Calculated results with some random noise added

Within approximate HSE06, In on Hf's site next to Zr on Hf's site in monoclinic HfO2 [P21/c] is found to have a binding energy (positive if they attract) (In_Hf(0) + Zr_Hf(0) → In_Hf–Zr_Hf(0)) of 0.09 eV.